Properties predicted by machine learning for known or invented materials (not simulated directly).

[ML-r2SCAN meta-GGA] orthorhombic SrCu2Se2 (space group Pnma, No. 62): bulk modulus = 66 GPa
[ML-r2SCAN+rVV10] a-S-Ca-Al (16 at.% Ca and 10 at.% Al, balance S) (remark: a learned potential made the glass): formation energy = -0.84 eV/atom
[ML-r2SCAN+rVV10] film of hexagonal hafnium(0001) on orthorhombic zirconium digermanide (001) (remark: this method failed a lab check): work of separation = 3.41 J/m²
[ML-r2SCAN meta-GGA] CoZn13 on top of AlGaN2(0001): interface energy = 1.20 J/m²
[ML-r2SCAN meta-GGA] tetragonal Sr3Si2 (space group P43212, No. 96): formation energy = -0.44 eV per atom
[ML-r2SCAN+rVV10] orthorhombic BaY2MgSn2P6 (space group Cmcm, No. 63) (remark: without LO-TO splitting): highest zone-center phonon frequency = 374 cm⁻¹
[ML-r2SCAN meta-GGA] monoclinic Y6PtAs2S3 (space group C2/m, No. 12), (11-2) face: surface energy = 0.77 J/m²
[ML-r2SCAN+rVV10] monoclinic LiYb2Fe2N3 (space group C2/c, No. 15), (111) face: surface energy = 1.42 J/m²